Learned estimates of DFT results for materials that may not exist (not first-principles results):

## K3SiGe3I9Br4 (space group P21/c)
ML-r2SCAN+rVV10 results
shear modulus G: 6.5 GPa

## a-Ti0.5Be0.5O0.91N0.39/4H-SiC insulator-semiconductor interface
ML-r2SCAN with hybrid band edges results
remark: a learned potential made the glass; this method failed a lab check
conduction-band offset ΔE_c (Ti0.5Be0.5O0.91N0.39 minus 4H-SiC): -0.55 eV